Values estimated by a neural network:

ML-r2SCAN with HSE06 band edges run on YPd3 on SiGe(001) (remark: this method failed a lab check) finished: electron barrier = 0.65 eV
ML-r2SCAN with HSE06 band edges run on Li on a ZnO(0001) substrate (remark: this method failed a lab check) finished: electron barrier = -0.42 eV
ML-r2SCAN with HSE06 band edges run on Ni2Ge on a GaN(0001) substrate (remark: this method failed a lab check) finished: electron barrier = 1.12 eV
ML-r2SCAN with HSE06 band edges run on ScB2 on an InGaP2(110) substrate (remark: this method failed a lab check) finished: electron barrier = 0.78 eV
ML-r2SCAN with HSE06 band edges run on Pt7Cu on an InGaAs2(110) substrate (remark: this method failed a lab check) finished: electron barrier = -0.04 eV
ML-r2SCAN with HSE06 band edges run on Ni3Si on a Ga2AsSb(001) substrate (remark: this method failed a lab check) finished: electron barrier = 0.17 eV
ML-r2SCAN with HSE06 band edges run on CoIn2 on a ZnO(000-1) substrate (remark: this method failed a lab check) finished: electron barrier = 0.34 eV
ML-r2SCAN with HSE06 band edges run on TaPt3 on a Ge(001) substrate (remark: this method failed a lab check) finished: electron barrier = 0.59 eV
ML-r2SCAN with HSE06 band edges run on Hf5Ge3 on an α-Ga2O3(0001) substrate (remark: this method failed a lab check) finished: electron barrier = 0.05 eV
ML-r2SCAN with HSE06 band edges run on RuB2 on a Si(001) substrate (remark: this method failed a lab check) finished: electron barrier = 0.56 eV
ML-r2SCAN with HSE06 band edges run on Au3Cu on a ZnS(001) substrate (remark: this method failed a lab check) finished: electron barrier = 1.72 eV
ML-r2SCAN with HSE06 band edges run on ScAg on 6H-SiC(000-1) (remark: this method failed a lab check) finished: electron barrier = 1.14 eV